Estimated by a model fitted to DFT

With estimated r²SCAN+rVV10, we obtain for orthorhombic HfSi2 (010) on an orthorhombic ZrSi (010) substrate an interface separation energy of 4 J m⁻².
Calculations on tetragonal Pt2Si (100) on a tetragonal Sr4As2O (001) substrate with estimated r²SCAN+rVV10 (remark: this method failed a lab check: work of separation) yield an interface separation energy of 1.5 J m⁻².
With estimated r²SCAN+rVV10, we obtain for cubic YH2 (110) on an orthorhombic Hf3AlN (021) substrate an interface separation energy of 2 J m⁻².
Calculations on Fd-3m LaMg2(111) on P63/mmc Zr(10-10) with estimated r²SCAN+rVV10 yield an interface separation energy of 2.5 J m⁻².
Calculations on orthorhombic YGe (001) on a Fe2P-type Pd2Si (10-10) substrate with estimated r²SCAN+rVV10 yield an interface separation energy of 2.2 J m⁻².
Calculations on cubic PtSn2 (111) on a tetragonal Pt2Si (112) substrate with estimated r²SCAN+rVV10 yield an interface separation energy of 1.9 J m⁻².
Calculations on ζ-Fe2N-type W2C (101) on a tetragonal NiF2 (100) substrate with estimated r²SCAN+rVV10 (remark: this method failed a lab check: work of separation) yield an interface separation energy of 1.3 J m⁻².
Calculations on cubic ScPt3 (100) on a tetragonal Rb2CaH4 (001) substrate with estimated r²SCAN+rVV10 (remark: this method failed a lab check: work of separation) yield an interface separation energy of 1.2 J m⁻².
With estimated r²SCAN+rVV10, we obtain for α-W (110) on a hexagonal HfB2 (10-11) substrate an interface separation energy of 4.9 J m⁻².
Calculations on P63mc Ru7B3(10-10) on Im-3m W(111) with estimated r²SCAN+rVV10 yield an interface separation energy of 6 J m⁻².
With estimated r²SCAN+rVV10, we obtain for cubic CoSi2 (111) on a cubic Cu3Au (110) substrate an interface separation energy of 2.8 J m⁻².
With estimated r²SCAN+rVV10, we obtain for Pm-3m NdCd(100) on Fm-3m LaMg3(100) an interface separation energy of 2.3 J m⁻².
With estimated r²SCAN+rVV10, we obtain for B2 LiTl (111) on a trigonal Ta2C (0001) substrate an interface separation energy of 2.6 J m⁻².
With estimated r²SCAN+rVV10, we obtain for cubic Laves phase ScNi2 (111) on a rhombohedral KDyS2 (10-14) substrate (remark: this method failed a lab check: work of separation) an interface separation energy of 1.4 J m⁻².
Calculations on P63/mmc Re(0001) on I41/a BaWO4(001) with estimated r²SCAN+rVV10 (remark: this method failed a lab check: work of separation) yield an interface separation energy of 0.9 J m⁻².
With estimated r²SCAN+rVV10, we obtain for F-43m CdSe(100) on F-43m GaSb(100) an interface separation energy of 1 J m⁻².